Estimates for ideal, clean interfaces

Fm-3m Cs2TeBr6(111) on P41212 TeO2(110) / ML-r2SCAN+rVV10 / interface separation energy 0.2 J m⁻²
cubic TmMg(100) grown on cubic RbI(100) / ML-r2SCAN+rVV10 (remark: this method failed a lab check: work of separation) / interface separation energy 0.4 J m⁻²
Al(001)–rutile-structured GeO2(110) interface / ML-r2SCAN+rVV10 (remark: this method failed a lab check: a work of adhesion's change between two substrates) / work of interfacial separation per unit area 1.4 J m⁻²
cubic LaH2(110) grown on tetragonal Ba2ZrO4(001) / ML-r2SCAN+rVV10 (remark: this method failed a lab check: work of separation) / interface separation energy 0.7 J m⁻²
fcc Co(111) grown on rhombohedral ZnTiO3(0001) / ML-r2SCAN+rVV10 (remark: this method failed a lab check: work of separation) / interface separation energy 1 J m⁻²
hexagonal NbN(10-12) grown on hexagonal C(0001) / ML-r2SCAN+rVV10 / interface separation energy 1.3 J m⁻²
α-MoGe2(001) grown on orthorhombic Ni2Ge(100) / ML-r2SCAN+rVV10 / interface separation energy 2.9 J m⁻²
C15 NdPt2(110) grown on cubic ZnS(100) / ML-r2SCAN+rVV10 (remark: this method failed a lab check: work of separation) / interface separation energy 1.9 J m⁻²